Calculated results with some random noise added

Within approximate HSE06, a vacancy of Ge next to interstitial F in diamond-cubic Ge [Fd-3m] is found to have a pair binding energy (V_Ge (q = -2) + F_i (q = -1) -> (V_Ge–F_i) (q = -3), > 0 is attractive) of 0.81 eV. Within approximate HSE06, C on Si's site next to O on C's site in 4H-SiC [P63mc] is found to have a pair binding energy (C_Si (q = 0) + O_C (q = +2) -> (C_Si–O_C) (q = +2), > 0 is attractive) of 1.39 eV. Within approximate HSE06, an O-site vacancy complexed with a N dopant on an O site in ferroelectric orthorhombic hafnia (remark: N_O–v_O(+6) may not be converged; a level of N_O–v_O may be missing) is found to have a pair binding energy (N_O (q = +4) + V_O (q = +2) -> (N_O–V_O) (q = +6), > 0 is attractive) of -1.22 eV. Sn on Si's site next to a vacancy of Si in diamond cubic Si [Fd-3m] was studied in approximate HSE06, where its pair binding energy (neutral pair from neutral constituents, > 0 is attractive) equals 1.16 eV.